# ML estimates for real and hypothetical materials (not calculations)

ML-r2SCAN+rVV10 run on film of IrGe (001) (Pnma) on InPO₄ (011) (Cmcm) (remark: this method failed a lab check) finished: interface separation energy = 1.3 J/m2
ML-r²SCAN run on amorphous Fe66Ta19B15 (remark: a learned potential made the glass; the modulus is about 15% above a fully relaxed glass's) finished: Young's modulus of elasticity = 166 GPa
ML-HSE06+SOC run on GaAs₁₋ₓPₓ (x = 0.1875)–GaAs₁₋ₓSbₓ (x = 0.0625) heterointerface on GaAs(001) (remark: this method failed a lab check) finished: valence band discontinuity ΔE_v (positive if higher in the first layer) = -0.2 eV
ML-RPBE run on Hf₇Sc₃N₁₀ (hafnium scandium nitride) (Immm), (010) slab finished: adsorption energy of atomic nitrogen at the GGA-RPBE level = 0.6 eV
ML-r²SCAN run on Cr-Ga compound Cr₃Ga (P6₃/mmc), (0001) slab finished: work function φ = 4.6 eV
ML-r2SCAN with HSE06 band edges run on film of Y₅Ge₃ on c-BN (110) (remark: this method failed a lab check) finished: electron barrier height = 2.5 eV
ML-r2SCAN+U run on Sr₃Al₄SnAs₄O₁₆ (P2), (10-1) slab finished: surface energy σ = 0.8 J/m2
ML-r2SCAN with hybrid band edges run on film of a-Ge₀.₉Mg₀.₁O₁.₉ on MoS₂ monolayer (remark: a learned potential made the glass; this method failed a lab check) finished: conduction band offset (CBO, the insulator relative to the semiconductor) = 0.7 eV
ML-HSE06 run on Ge₂Si₅As₅ (P2/m) finished: electronic dielectric constant = 9
ML-r²SCAN run on Sc16InGe7Ir32 (P-43m), (100) surface finished: surface energy σ = 2.1 J/m2
ML-r²SCAN run on Al-Tl-In-Ni compound Al₈TlInNi (C2/m) finished: estimated band-gap energy = 0.0 eV
ML-HSE06+SOC run on In₀.₇₅Ga₀.₂₅As₀.₈₁₂₅Sb₀.₁₈₇₅–InₓAl₁₋ₓSb (x = 0.25) heterointerface on InAs(001) (remark: this method failed a lab check) finished: valence band discontinuity ΔE_v (positive if higher in the first layer) = -0.2 eV